Estimated by a model fitted to DFT

{"compound": "P4/mmm Ba2Nb5O9(001) on Fm-3m CdO(100)", "method": "ML-r2SCAN+rVV10", "remark": "this method failed a lab check: work of separation", "work of separation per unit area [J m⁻²]": 1.39}
{"compound": "β-Ta₂N(0001)/C15 ZrW₂(111) stack", "method": "ML-r2SCAN+rVV10", "work of separation per unit area [J m⁻²]": 7.05}